Approximate values from a learned model for known or invented materials (not calculations):

monolayer GeS on Sb(01-12) by ML-r2SCAN+rVV10 => Wad (unrelaxed) 0.40 J/m^2
amorphous Ge0.27As0.16Te0.57 by ML-r2SCAN+rVV10 (remark: a learned potential made the glass) => ρ 5.31 g/cm3